Properties predicted by machine learning for real and hypothetical materials:

Q: What does ML-r2SCAN give for Ba2Cu5Ga4 (Fmmm)?
A: The hydrostatic bulk modulus is 64 GPa.

Task: estimate the ML-r²SCAN+rVV10 result for AlTe5PdRh2 (I-4m2).
Answer: hydrostatic bulk modulus 81 GPa

Q: What does ML-r2SCAN give for In2Ti4N3 (P-3m1)?
A: The hydrostatic bulk modulus is 147 GPa.

Task: estimate the ML-r2SCAN result for TiBeSi (P63/mmc).
Answer: hydrostatic bulk modulus 142 GPa